Estimates, from a fitted model

# ML-estimated volume per atom [Å^3]; ML-estimated Debye θ [K]
Ca<sub>2</sub>SeN<sub>2</sub>O<sub>2</sub> is 16.46 335
K<sub>8</sub>MgSeO<sub>8</sub> is 18.64 301
KCr(SiO<sub>3</sub>)<sub>2</sub> is 11.90 608
CeZr<sub>6</sub> is 24.5 235
CdH<sub>6</sub>Cl<sub>5</sub>N<sub>8</sub> is 14.74 213
MnCuGeH2O5 is 10.72 398
Ca<sub>0.4</sub>Sr<sub>0.6</sub>MgH<sub>3</sub> is 12.77 481
ErMnSi is 18.31 344
NaCa<sub>4</sub>Sb<sub>3</sub>O<sub>12</sub> is 12.30 526
Tb<sub>2</sub>Ni<sub>2.1</sub>Ir<sub>0.9</sub>Ga<sub>9</sub> is 16.56 321
MgYAgTe<sub>3</sub> is 29.1 188
NbCoP is 12.73 496
CdPO<sub>3</sub> is 13.34 339
SrCrSb2O7 is 12.96 420
KEuSe<sub>2</sub> is 29.5 195
NaH<sub>8</sub>C<sub>2</sub>ReCl<sub>2</sub>O<sub>4</sub> is 11.77 251
Eu21Zn4Bi18 is 33.9 159
PrOBiS<sub>2</sub> is 22.3 225
LiSr<sub>2</sub>Al(SnN<sub>2</sub>)<sub>4</sub> is 14.26 424
SrHfTl<sub>2</sub>S<sub>4</sub> is 25.7 196
Al2H9C3N3Ge2F6 is 10.54 337
K<sub>2</sub>Ag<sub>2</sub>Sb<sub>2</sub>Se<sub>5</sub> is 28.4 154
AgSbS<sub>3</sub> is 22.4 190
InWTe3 is 29.0 154